Properties predicted by machine learning (not simulated directly)

We ran ML-DFT-r2SCAN on Y2B2Ir2PtRh [Cccm] and found that its reflectance at 633 nm is 52.5 %.